Estimated by a model fitted to DFT

ML-predicted HSE06 run on C (space group Fd-3m), Ca on C's site next to Mg on C's site (remark: shallow levels aren't counted) finished: donor ionization energy (+1/0) = 4.06 eV
surrogate HSE06 run on wurtzite AlN (space group P63mc), Fe on Al's site next to S on N's site (remark: shallow levels aren't counted) finished: donor ionization energy (+1/0) = 3.15 eV
surrogate HSE06 run on MgO (magnesium oxide), Cl_O-Cu_Mg pair (remark: shallow levels aren't counted) finished: donor ionization energy (+1/0) = 3.53 eV
surrogate HSE06 run on 4H-SiC (space group P63mc), Co on C's site next to interstitial vanadium (V, which isn't a vacancy) (remark: shallow levels aren't counted) finished: E_c − ε(+3/+2) = 3.01 eV
surrogate HSE06 run on Si (silicon), Al_Si-Ca_Si pair (remark: shallow levels aren't counted) finished: E_c − ε(0/-1) = 0.59 eV
surrogate HSE06 run on HfSiO4 (hafnium silicate) (space group I41/amd), Mg_Hf-Sc_Hf pair (remark: shallow levels aren't counted) finished: E_c − ε(-1/-2) = 5.86 eV
ML-HSE06 run on zinc-blende SiGe (space group F-43m), O on Ge's site next to Si on Ge's site, an ordered alloy (remark: shallow levels aren't counted) finished: E_c − ε(0/-1) = 0.05 eV
ML-estimated HSE06 run on bixbyite scandium oxide, Na interstitial neighboring a vanadium interstitial (remark: shallow levels aren't counted) finished: E_c − ε(+4/+3) = 3.53 eV
estimated HSE06 run on α-quartz germanium dioxide (space group P3121), Li_Ge-S_O pair (remark: shallow levels aren't counted) finished: E_c − ε(-1/-2) = 1.13 eV
ML-predicted HSE06 run on low quartz (silica), C_O-Li_i pair (remark: shallow levels aren't counted) finished: E_c − ε(+2/+1) = 6.52 eV
ML-estimated HSE06 run on beta-gallium oxide (space group C2/m), V_O-C_i pair (remark: shallow levels aren't counted) finished: donor ionization energy (+1/0) = 0.98 eV
ML-estimated HSE06 run on ferroelectric orthorhombic hafnium oxide, Mg_Hf-S_O pair (remark: shallow levels aren't counted) finished: E_c − ε(+4/+2) = 4.48 eV